Neural-network predictions for known or invented materials (not first-principles results).

ML-r²SCAN predicts that the Ba6Ir2La5O20 (2-1-16) surface (space group R-3) has a tensile surface stress averaged over directions of 0.31 N/m. ML-r²SCAN predicts that the Ca2Ga3InIr2 (010) surface (space group Cm) has a tensile surface stress averaged over directions of 0.75 N/m. ML-r2SCAN+rVV10 gives the SSbSe (20-1) surface (space group C2/m) a tensile surface stress averaged over directions of 0.01 N/m. ML-r²SCAN predicts that the CoRh2Zn (112) surface (space group Pmmm) has a tensile surface stress averaged over directions of 2.69 N/m. ML-r²SCAN predicts that the NbO3Rb (001) surface (space group Amm2) has a tensile surface stress averaged over directions of 0.65 N/m. ML-r²SCAN gives the Bi2Hf (110) surface (space group I4/mmm) a tensile surface stress averaged over directions of 1.83 N/m. ML-r2SCAN+rVV10 predicts that the Au2CdSe2 (001) surface (space group I41/amd) has a tensile surface stress averaged over directions of 0.21 N/m. ML-r²SCAN gives the (0001) surface of MoPdP8 (space group P-31c) a tensile surface stress averaged over directions of 1.30 N/m.